Estimates for ideal, clean interfaces

ML-r2SCAN+rVV10 gives Ti3AlC(111)/HoHg(110) a W_sep of 2.93 J m-2.
ML-r2SCAN+rVV10 predicts that TiAl(110)/Ti(10-11) has a W_sep of 3.93 J m-2.
ML-r2SCAN+rVV10 predicts that V3Sn(100)/MnPd(001) has a W_sep of 3.81 J m-2.
ML-r2SCAN+rVV10 predicts that HfSiS(001)/YPt2(110) has a W_sep of 1.23 J m-2.
ML-r2SCAN+rVV10 gives Fd-3m PrMg2(111) on Pm-3n Mo3Ge(111) a W_sep of 3.17 J m-2.
ML-r2SCAN+rVV10 predicts that Fe3Al2Si4(010)/V(110) has a W_sep of 3.84 J m-2.
ML-r2SCAN+rVV10 gives Ta3Al2C(110)/RuIn3(101) (remark: this method failed a lab check: work of separation) a W_sep of 3.17 J m-2.
ML-r2SCAN+rVV10 predicts that Cu(110)/Mo3Al2C(110) has a W_sep of 3.77 J m-2.
ML-r2SCAN+rVV10 gives HfRu(100)/SiO2(001) (P41212) (remark: this method failed a lab check: work of separation) a W_sep of 2.98 J m-2.
ML-r2SCAN+rVV10 predicts that Zn(0001) deposited on InTaO4(−111) (wolframite structure) (remark: this method failed a lab check: a work of adhesion's change between two substrates) has a W_sep of 0.74 J m-2.
ML-r2SCAN+rVV10 predicts that Ca2Sn(100)/KSmS2(0001) has a W_sep of 0.82 J m-2.
ML-r2SCAN+rVV10 gives YPd3(100)/LaPb3(110) a W_sep of 2.48 J m-2.
ML-r2SCAN+rVV10 predicts that TiB(001)/CuBr(110) (remark: this method failed a lab check: work of separation) has a W_sep of 2.14 J m-2.
ML-r2SCAN+rVV10 predicts that TiC(100)/Ni3Se2(01-12) has a W_sep of 0.75 J m-2.
ML-r2SCAN+rVV10 gives CoB(001)/V3Sn(100) a W_sep of 4.97 J m-2.
ML-r2SCAN+rVV10 gives Cmcm TaB(111) on F-43m ScNiBi(110) (remark: this method failed a lab check: work of separation) a W_sep of 2.92 J m-2.
ML-r2SCAN+rVV10 predicts that Ni3S2(10-11)/RbMnF3(100) (remark: this method failed a lab check: work of separation) has a W_sep of 0.77 J m-2.
ML-r2SCAN+rVV10 gives Fddd TiSi2(111) on Cmcm YGe(111) a W_sep of 2.03 J m-2.
ML-r2SCAN+rVV10 gives VP(10-10)/AgCd2GaS4(100) (remark: this method failed a lab check: work of separation) a W_sep of 0.78 J m-2.
ML-r2SCAN+rVV10 predicts that YSi(001)/Bi4Se3(0001) has a W_sep of 1.03 J m-2.
ML-r2SCAN+rVV10 predicts that CdSiAs2(110)/SnSe(010) (Cmcm) has a W_sep of 0.34 J m-2.
ML-r2SCAN+rVV10 predicts that ErSb(100)/PrB6(111) has a W_sep of 1.07 J m-2.
ML-r2SCAN+rVV10 predicts that Pnnm Bi2O2S(021) on P43212 Cu2S(102) has a W_sep of 0.82 J m-2.
ML-r2SCAN+rVV10 gives Fm-3m YB12(110) on F-43m GaP(110) (remark: this method failed a lab check: work of separation) a W_sep of 2.25 J m-2.
ML-r2SCAN+rVV10 gives CuAu(001)/HfSiO4(110) (remark: this method failed a lab check: work of separation) a W_sep of 1.18 J m-2.
ML-r2SCAN+rVV10 gives Pm-3n V3Ge(111) on P63/mmc K3P(10-10) (remark: this method failed a lab check: work of separation) a W_sep of 0.96 J m-2.
ML-r2SCAN+rVV10 gives Ti3Se4(10-10)/LiPd(0001) a W_sep of 1.69 J m-2.
ML-r2SCAN+rVV10 gives P42/mnm MoO2(100) on Cmcm BaPdS2(110) (remark: this method failed a lab check: work of separation) a W_sep of 0.64 J m-2.
ML-r2SCAN+rVV10 gives TlInSe2(100)/YF3(101) a W_sep of 0.36 J m-2.
ML-r2SCAN+rVV10 predicts that I4/mmm TiAl3(001) on I41/amd Sn(110) has a W_sep of 2.16 J m-2.
ML-r2SCAN+rVV10 predicts that Ag(100)/InP(111)A (remark: this method failed a lab check: work of separation) has a W_sep of 1.5 J m-2.
ML-r2SCAN+rVV10 predicts that Ag(110)/VB2(10-12) has a W_sep of 2.63 J m-2.